crystal, symmetry, functional, remark, r2SCAN gap without the coupling [eV]
As3N5, P42/mmc, ML-r²SCAN, -, 1.22
SrLaCuOsO₆, P1, ML-r²SCAN, -, 0.67
Na6WO6, R-3, ML-r²SCAN, -, 3.53
Na₂S₂O₇, P-1, ML-r²SCAN, -, 6.20
Cs₄K₂Zn₉S₁₂, Ibam, ML-r²SCAN, -, 3.05
Cs₇Gd₇Er₂Si₇HgS₃₂, P1, ML-r²SCAN, 4f levels left out, 2.60
ordered Ba₀.₅Sr₀.₅Nb₂O₆, Cm, ML-r²SCAN, -, 2.38
SrLaMnN4, P21/m, ML-r²SCAN, -, 1.46
RaPb2Se3, Immm, ML-r²SCAN, -, 1.63
K₂CuTiO₄, I-4, ML-r²SCAN, -, 1.36
Na₇Al₂Sb₅, P2₁/m, ML-r²SCAN, -, 0.72
PbHg₃Ti₄O₁₂, Im-3, ML-r²SCAN, -, 1.91